Estimates from a network trained on simulations for possibly hypothetical materials (not simulated directly)

Formula & Space group & Method & Remark & Result \\
\hline
amorphous Al62Si38 & - & ML-r2SCAN & a learned potential made the glass; the modulus is about 15% above a fully relaxed glass's & elastic modulus (E) 89 GPa \\
Y2SrH4O2 & I4/mmm, no. 139 & ML-r2SCAN, averaged at 300 K, over all directions & - & mean hole effective mass m_h* 0.4 mₑ \\
PtGe2(101) covered by KCuO2(010) & - & ML-r2SCAN+rVV10 & this method failed a lab check & work of separation W_sep 0.4 J m-2 \\
Fd-3m La2Zr2O7(110) on R-3m ScAlCO(01-12) & - & ML-r2SCAN+rVV10 with HSE06 band edges & - & valence band offset ΔE_v (positive if lower in ScAlCO) -3.7 eV \\